Estimated by a model fitted to DFT

| compound | theory | remark | result |
|---|---|---|---|
| cubic ScPt(110)/cubic ZrIr3(110) interface | ML-r2SCAN+rVV10 | - | separation work 4.3 J m-2 |
| cubic LaNi2(111)/rhombohedral Ti5Al2C3(0001) interface | ML-r2SCAN+rVV10 | - | separation work 2.9 J m-2 |
| tetragonal Mo2N(101)/tetragonal NbAs(001) interface | ML-r2SCAN+rVV10 | - | separation work 4.7 J m-2 |
| Zr(0001)/SnO2-ended BaSnO3(001) (cubic perovskite structure) interface | ML-r2SCAN+rVV10 | this method failed a lab check: a work of adhesion's change between two substrates | ideal work of separation (W_sep) 3.8 J m-2 |
| cubic TaN(100)/hexagonal CaP(10-10) interface | ML-r2SCAN+rVV10 | this method failed a lab check: work of separation | separation work 1.6 J m-2 |
| hexagonal Ho(0001)/cubic YB12(110) interface | ML-r2SCAN+rVV10 | - | separation work 4.4 J m-2 |
| P42/mnm MgH2(110) on F-43m ScPtSb(110) | ML-r2SCAN+rVV10 | - | separation work 1.2 J m-2 |
| Fd-3m LaMg2(100) on Pm-3m SmRh(110) | ML-r2SCAN+rVV10 | - | separation work 2.1 J m-2 |
| orthorhombic Cu3Al(100)/rhombohedral NdAlO3(10-11) interface | ML-r2SCAN+rVV10 | this method failed a lab check: work of separation | separation work 1.1 J m-2 |
| cubic Cu(111)/cubic Rb2O(100) interface | ML-r2SCAN+rVV10 | this method failed a lab check: work of separation | separation work 0.6 J m-2 |
| cubic Al(111)/monoclinic YNbO4(22-1) interface | ML-r2SCAN+rVV10 | this method failed a lab check: work of separation | separation work 1 J m-2 |
| hexagonal Mn5Ge3(10-10)/hexagonal Pd2Ge(10-10) interface | ML-r2SCAN+rVV10 | - | separation work 2.6 J m-2 |
| rhombohedral InF3(10-14)/cubic TaRuSb(110) interface | ML-r2SCAN+rVV10 | - | separation work 2.2 J m-2 |
| cubic V(100)/hexagonal AuSn(10-10) interface | ML-r2SCAN+rVV10 | - | separation work 3.2 J m-2 |
| Al(001)/SrSnO3(001) (orthorhombic perovskite structure) interface | ML-r2SCAN+rVV10 | this method failed a lab check: a work of adhesion's change between two substrates | ideal work of separation (W_sep) 2.5 J m-2 |
| cubic YIr2(111)/tetragonal BiOF(001) interface | ML-r2SCAN+rVV10 | this method failed a lab check: work of separation | separation work 1.6 J m-2 |